| Compound | Space group | Method | Remark | Result |
|---|---|---|---|---|
| I-42m Cu2ZnSiTe4(001) on I4/mcm Ba3TiS5(001) | - | ML-r2SCAN+rVV10 with HSE06 band edges | - | barrier height for holes going from Cu2ZnSiTe4 to Ba3TiS5 0.54 eV |
| a-Mo45Si27Ti28 | - | ML-r2SCAN | a learned potential made the glass | mass density (ρ) 6.91 g/cm3 |
| orthorhombic Sn8Mn11(1 0 0) surface | Pnma | ML-RPBE | - | O adsorption energy (RPBE) -0.94 eV |
| amorphous Al0.5P0.5O1.22N0.52 on a ML molybdenum disulfide substrate | - | ML-r2SCAN with hybrid band edges | a learned potential made the glass; this method failed a lab check | barrier height for electrons going from MoS2 to Al0.5P0.5O1.22N0.52 2.55 eV |
| monoclinic YCsSeS | P2_1/m | ML-r2SCAN+D3 | - | compression modulus 40.7 GPa |
| TlHoSe2 | I4/mcm | ML-r2SCAN+rVV10 | - | G 25.9 GPa |
| hexagonal AgCaSb | P-62m | ML-HSE06 | - | estimated band gap 0.00 eV |
| Ti with Re in solid solution (550 K) | - | ML-r2SCAN | - | segregation free energy at grain boundaries (ΔF_seg) -0.44 eV |